These calculated values have been blurred a little, so none is exact.

In the case of BiBrTe on BiOBr (remark: this method failed a lab check: barrier for holes), the hole barrier from the lower sheet into the upper from approximate r²SCAN+rVV10 with HSE06 band edges is -2.18 eV.
Approximate r²SCAN+rVV10 with HSE06 band edges | MoSeTe on ZrS2 (remark: unreliable, as it has next to no gap; this method failed a lab check: barrier for holes) | hole barrier from the lower sheet into the upper | -1.1 eV
Using approximate r²SCAN+rVV10 with HSE06 band edges, we find that the hole barrier from the lower sheet into the upper for 1L-WTeSe/1L-Mo0.5W0.5Se2 (remark: this method failed a lab check: barrier for holes) is 0.10 eV.
Approximate r²SCAN+rVV10 with HSE06 band edges predicts the hole barrier from the lower sheet into the upper for 1L-hafnium diselenide/1L-BiClTe (remark: this method failed a lab check: barrier for holes) to be 0.0 eV.
We consider ZrSe2 on HfSeS (remark: this method failed a lab check: barrier for holes), for which the approximate r²SCAN+rVV10 with HSE06 band edges hole barrier from the lower sheet into the upper is -0.10 eV.
